Estimated by a model fitted to DFT

Q: What does surrogate r2SCAN+rVV10 give for titanium disilicide (001) (Fddd) covered by NbPd$_3$(112)?
A: The work of separation per unit area is 4 J m⁻².